Predictions of a model fitted to DFT for possibly hypothetical materials (not simulated directly):

With ML-r²SCAN+rVV10, we obtain for YBi3As4O16 (P1, No. 1) a hole effective mass of 2.49 mₑ.

With ML-RPBE, we obtain for Pt3Pd (0 2 1) (Pmmn, No. 59) an O adsorption energy (RPBE) of 1.45 eV.

With ML-DFT (r2SCAN), we obtain for Ni4Co3W (1 1 2) (I4/mmm, No. 139) a surface formation energy of 2.64 J m-2.

With ML-DFT (r2SCAN), we obtain for Zn10MgSc (1 0 0) (Pmmm, No. 47) a surface formation energy of 1.10 J m-2.

Calculations on SnGe7W8O24 (P6322, No. 182) with ML-r²SCAN+rVV10 yield a predicted E_gap of 1.67 eV.

With ML-DFT (r2SCAN), we obtain for LaTc2GeP4Au2 (I4mm, No. 107) an incompressibility of 132 GPa.

Calculations on MoRbOCl4 (P21/c, No. 14) with ML-r²SCAN+U+rVV10 yield a CBM effective mass of 19.9 mₑ.

Calculations on NbSiTe (P4/nmm, No. 129) with ML-DFT (r2SCAN) yield a bulk resistivity at room temperature of 31.5 μΩ-cm.